amorphous Ge₀.₉Ta₀.₁O₂.₀₅ deposited on Ga₂AsSb
functional: ML-r2SCAN with hybrid band edges
remark: a learned potential made the glass; this method failed a lab check
conduction band offset of the insulator with respect to the semiconductor: 1.39 eV